Values estimated by a neural network for real and hypothetical materials:

We ran ML-DFT (PBEsol) on CdBeF₄ (Cmcm) and found that its bulk modulus B0 is 51.3 GPa.
When GaNbO₄ (Pa3̄) is calculated with ML-DFT (r2SCAN), the bulk modulus B0 is 78 GPa.